formula	symmetry	system	theory	total energy change on exchanging the positions of two nearby atoms [eV]
monoclinic LaGaSn2Te4	P21/m	single Sn ↔ Te site swap, charge: 0	ML-r²SCAN+rVV10	1.65
tetragonal W5Zn3	I4/mcm	single Zn ↔ W site swap, charge: 0	ML-r²SCAN	1.51
tetragonal Ca5Zn4Al	P4/mmm	single Ca ↔ Zn site swap, charge: 0	ML-r²SCAN	1.52
orthorhombic Pt3Pd5	Cccm	single Pt ↔ Pd site swap, charge: 0	ML-r²SCAN	0.06
C10H14Cl4CoB4	C2/c	Cl and B on each other's sites, charge: 0	ML-r²SCAN+rVV10	4.60
ScNiGe	Pnma	Ge and Ni on each other's sites, charge: 0	ML-r²SCAN	2.05
HfTi2Si	Cmcm	Ti and Si on each other's sites, charge: 0	ML-r²SCAN	2.82
tetragonal MgZr2N3	I4/mmm	single Mg ↔ N site swap, charge: 0	ML-r²SCAN	8.78
hexagonal LaPtSb	P63/mmc	single Sb ↔ Pt site swap, charge: 0	ML-r²SCAN	2.14
monoclinic nickel diphosphide	C2/c	single Ni ↔ P site swap, charge: 0	ML-r²SCAN	3.13
tetragonal strontium tantalum oxynitride	I4/mcm	single N ↔ Sr site swap, charge: 0	ML-r²SCAN	9.79
Ba3Y2O6	I4/mmm	Ba and Y on each other's sites, charge: 0	ML-r²SCAN	1.94
orthorhombic Ti2As	Pnma	single Ti ↔ As site swap, charge: 0	ML-r²SCAN	3.24
cobalt triantimonide skutterudite	-	single Co ↔ Sb site swap, charge: 0	ML-r²SCAN	5.20
Cu2HfCo	Fm-3m	Cu and Co on each other's sites, charge: 0	ML-r²SCAN	0.06
orthorhombic Te7Se4	P21212	single Te ↔ Se site swap, charge: 0	ML-r²SCAN	0.05
orthorhombic Cr4Mo3	Pnma	single Cr ↔ Mo site swap, charge: 0	ML-r²SCAN	0.19
monoclinic Fe4GeTe4	C2/m	single Ge ↔ Te site swap, charge: 0	ML-r²SCAN+rVV10	1.38
rhombohedral Na4CoIr3S8	R-3m	single Co ↔ Ir site swap, charge: 0	ML-r²SCAN+rVV10	0.26
LaMg2MnN4	Pmn21	Mg and La on each other's sites, charge: 0	ML-r²SCAN	1.17
tetragonal ordered YPt2Ga0.5In1.5	P-4m2	single Ga ↔ In site swap, charge: 0	ML-r²SCAN	-0.21
Sc5CN4	R-3m	C and N on each other's sites, charge: 0	ML-r²SCAN	-0.25
tetragonal Cu5GaP	P4/mmm	single Ga ↔ P site swap, charge: 0	ML-r²SCAN	0.48
monoclinic Sc3Zn2SnPt3	C2/m	single Pt ↔ Sn site swap, charge: 0	ML-r²SCAN	1.21
orthorhombic Ba2VO4	Pnma	single Ba ↔ V site swap, charge: 0	ML-r²SCAN+U	5.32
orthorhombic Ca3Ni2Pt2Si4	Immm	single Ni ↔ Pt site swap, charge: 0	ML-r²SCAN	0.14
MnCu	Pm-3m	Mn and Cu on each other's sites, charge: 0	ML-r²SCAN	0.57
rhombohedral CaIr3	R3m	single Ir ↔ Ca site swap, charge: 0	ML-r²SCAN	3.17
trigonal BiSiSe3	P-31m	single Bi ↔ Se site swap, charge: 0	ML-r²SCAN+rVV10	2.52
tetragonal SmPt2Cu2	P4/nmm	single Cu ↔ Pt site swap, charge: 0	ML-r²SCAN	0.31
tetragonal Sc2Ni2Sn	P4/mbm	single Ni ↔ Sn site swap, charge: 0	ML-r²SCAN	1.66
Be2Si3B4W5	I4/mcm	Si and W on each other's sites, charge: 0	ML-r²SCAN	3.05